Estimated by a model fitted to DFT

At the ML-r2SCAN+rVV10 level, the ScF3(110) [Pm-3m]/CuGaSe2(110) [I-42d] interface shows a work of separation W_sep of 0.84 J/m^2.
At the ML-r2SCAN+rVV10 level, the Zr(10-10) [P6_3/mmc]/Pd3Te2(110) [Cmcm] interface shows a work of separation W_sep of 3.53 J/m^2.
According to ML-r2SCAN+rVV10, the NbRu(101) [P4/mmm]/MgTa2O6(100) [P4_2/mnm] interface (remark: this method failed a lab check: work of separation) has a work of separation W_sep of 2.56 J/m^2.
According to ML-r2SCAN+rVV10, the Ta4N5(100) [I4/m]/Nb2AlC(0001) [P6_3/mmc] interface has a work of separation W_sep of 3.8 J/m^2.
According to ML-r2SCAN+rVV10, the PdCoO2(01-15) [R-3m]/Yb(100) [Fm-3m] interface has a work of separation W_sep of 3.24 J/m^2.
According to ML-r2SCAN+rVV10, P63/mmc Zr(0001) on I4/mcm Ta2Ni(110) has a work of separation W_sep of 4.55 J/m^2.
At the ML-r2SCAN+rVV10 level, NiSi(111) with a CuPd(110) overlayer (remark: this method has passed no lab check, and failed one on pairs that react) shows a work of separation W_sep of 3.54 J/m^2.
At the ML-r2SCAN+rVV10 level, corundum-type Ga2O3(0001) with a Ce(111) overlayer (remark: this method failed a lab check: a work of adhesion's change between two substrates) shows a work of separation W_sep of 2.48 J/m^2.
At the ML-r2SCAN+rVV10 level, the Nb3Si2(111) [P4/mbm]/CaO(100) [Fm-3m] interface (remark: this method failed a lab check: work of separation) shows a work of separation W_sep of 1.08 J/m^2.
At the ML-r2SCAN+rVV10 level, the CsO(011) [Immm]/FeAs2(010) [Pnnm] interface shows a work of separation W_sep of 0.4 J/m^2.
At the ML-r2SCAN+rVV10 level, the Hf5Te4(100) [I4/m]/Hf3Te2(001) [I4/mmm] interface shows a work of separation W_sep of 0.39 J/m^2.
At the ML-r2SCAN+rVV10 level, C2/m TaSb2(001) on P-31m SrSb2O6(10-11) (remark: this method failed a lab check: work of separation) shows a work of separation W_sep of 3.07 J/m^2.